Rough figures, taken from calculations and perturbed at random.

We consider a pair made of C replacing O and W replacing Hf in ordered Hf0.5Zr0.5O2 (#7, alloy in an ordered configuration) (remark: the host may rearrange around C_O–W_Hf(+6); C_O–W_Hf(+6) may not be converged), for which the approximate HSE06 metastable transition level (5+/6+) above Ev is 2.76 eV.
Here the binding energy for (Al_Si–N_O)^3+ from Al_Si^- + N_O^4+ (energy cost of separating the pair) for a pair made of Al replacing Si and N replacing O in hafnon (HfSiO4) is given by approximate HSE06 as 4.3 eV.
In the approximate HSE06 description of P incorporated on Ge or Si sites at the boundary between the Si0.5Ge0.5 layer and the underlying Si(111) (1.95×10¹⁴ atoms/cm²) (remark: the alloy is an ordered stand-in), the relative solute energy in bulk Si0.5Ge0.5 (solute in bulk Si taken as zero) is 0.1 eV.
In the approximate r²SCAN+rVV10 with HSE06 band edges description of SiC2N4(110) [Pn-3m] on top of ZnSnP2(110) [I-42d], the valence band offset of the film with respect to the substrate is about -1.55 eV.
For a pair made of P replacing Si and a H interstitial defect in 3C-SiC, the transition level (0/2+) above Ev expected from approximate HSE06 is 1.44 eV.
At the approximate r²SCAN (VASP, relaxed, spin orbit: False) level, the dopant segregation energy referenced to the bulk for a-Ti0.50Si0.50/Si contact sample #21 with Si-site Sn in the film (site #7, neighbors 4 × Ti, 4 × Si) is -0.06 eV.
For ML HfSe2 on a Nb(110) electrode, approximate r²SCAN+rVV10 gives the work of separation without relaxation as about 1.57 J/m².
In approximate HSE06, the bulk-to-interface segregation energy ΔE_seg (Al0.5Ga0.5As bulk reference) associated with Be substituting for Al or Ga at the Al0.5Ga0.5As/GaAs(001) interface (1.56×10¹⁴ atoms/cm²) is about -0.1 eV.
We consider Hf diffusing interstitially in zinc-blende BN (#216, +2 charge state), for which the approximate HSE06 3D migration barrier is about 3.89 eV.
